Learned estimates of DFT results for known or invented materials

With ML-r2SCAN+rVV10, we obtain for the Cr(110)–ML HfSe2 interface a work per unit area to rigidly separate the interface of 1.88 J m-2.
Calculations on monolayer HfS2 on Zn(0001) with ML-r2SCAN+rVV10 yield a work per unit area to rigidly separate the interface of 0.47 J m-2.
With ML-r2SCAN+rVV10, we obtain for the Pt(110)–ML SnSe interface a work per unit area to rigidly separate the interface of 3.30 J m-2.
Calculations on monolayer ZrS3 on TiN(100) with ML-r2SCAN+rVV10 yield a work per unit area to rigidly separate the interface of 1.31 J m-2.
Calculations on the NiTe2–ML ZrNCl interface with ML-r2SCAN+rVV10 yield a work per unit area to rigidly separate the interface of 0.22 J m-2.
With ML-r2SCAN+rVV10, we obtain for the RuO2(110)–ML MoSe2 interface a work per unit area to rigidly separate the interface of 0.42 J m-2.
With ML-r2SCAN+rVV10, we obtain for the VN(100)–ML PtSe2 interface a work per unit area to rigidly separate the interface of 0.81 J m-2.
With ML-r2SCAN+rVV10, we obtain for the Al(111)–ML MoSSe (Se side down) interface a work per unit area to rigidly separate the interface of 0.41 J m-2.
Calculations on the As(0001)–ML PtS2 interface with ML-r2SCAN+rVV10 yield a work per unit area to rigidly separate the interface of 0.28 J m-2.
Calculations on the Sb(01-12)–ML MoSi2N4 interface with ML-r2SCAN+rVV10 yield a work per unit area to rigidly separate the interface of 0.31 J m-2.
Calculations on the Pt(111)–ML SnSe interface with ML-r2SCAN+rVV10 yield a work per unit area to rigidly separate the interface of 1.91 J m-2.
Calculations on the Mg(0001)–ML MoSSe (Se side down) interface with ML-r2SCAN+rVV10 yield a work per unit area to rigidly separate the interface of 0.49 J m-2.
Calculations on the Ca2N–ML WSi2N4 interface with ML-r2SCAN+rVV10 yield a work per unit area to rigidly separate the interface of 0.77 J m-2.
With ML-r2SCAN+rVV10, we obtain for the RuAl(110)–ML phosphorene interface a work per unit area to rigidly separate the interface of 3.83 J m-2.
Calculations on monolayer GaTe on Zn(0001) with ML-r2SCAN+rVV10 yield a work per unit area to rigidly separate the interface of 0.35 J m-2.
Calculations on the RuAl(110)–ML ZrS3 interface with ML-r2SCAN+rVV10 yield a work per unit area to rigidly separate the interface of 3.35 J m-2.
Calculations on the VS2–ML ZrS2 interface with ML-r2SCAN+rVV10 yield a work per unit area to rigidly separate the interface of 0.25 J m-2.
With ML-r2SCAN+rVV10, we obtain for monolayer PtS2 on Rh(111) a work per unit area to rigidly separate the interface of 2.00 J m-2.
Calculations on monolayer HfS2 on Td-WTe2 with ML-r2SCAN+rVV10 yield a work per unit area to rigidly separate the interface of 0.25 J m-2.
Calculations on the Pd(111)–ML Bi2Se3 interface with ML-r2SCAN+rVV10 yield a work per unit area to rigidly separate the interface of 1.56 J m-2.
Calculations on the PdBi2–ML SnS2 interface with ML-r2SCAN+rVV10 yield a work per unit area to rigidly separate the interface of 0.43 J m-2.
Calculations on monolayer SnS on Rh(111) with ML-r2SCAN+rVV10 yield a work per unit area to rigidly separate the interface of 2.05 J m-2.
With ML-r2SCAN+rVV10, we obtain for monolayer SnS on VSe2 a work per unit area to rigidly separate the interface of 0.37 J m-2.
Calculations on the Rh(111)–ML HfS2 interface with ML-r2SCAN+rVV10 yield a work per unit area to rigidly separate the interface of 1.64 J m-2.